Values estimated by a neural network for materials that may not exist:

We ran ML-r2SCAN+rVV10 on Bi₂CdCo [P4/nmm] and found that its plasma frequency is 4.6 eV. We ran ML-HSE on a substitutional tellurium impurity at the bismuth site in BiAlNi₂Ti₂ [I4̄2d] (remark: further charges may be stable) and found that its transition level above valence band (+1/0) is 0.6 eV. We ran ML-r2SCANh on NbTaCuO₆ [P6₃] and found that its electronic permittivity is 5.1. When Ga₂S₃ [I4̄2d] is calculated with ML-HSE, the estimated band gap is 3.1 eV. When a-Sc₂O₃-ZrO₂-SiO₂ (molar ratio 34.2:41.6:24.2) is calculated with ML-r2SCAN+rVV10 (remark: a learned potential made the glass), the Young's modulus is 124 GPa. When Sc₆PS₅ [C2/m] is calculated with ML-r²SCAN, the plasma frequency is 4.5 eV. We ran ML-r2SCAN+rVV10 on a (0001)-oriented surface of Bi₂Mo₃O₂ [R3̄m] and found that its work function is 4.1 eV. When TiSi₂O₄ [P1̄] is calculated with ML-r2SCAN+rVV10, the formation energy is -2.7 eV per atom.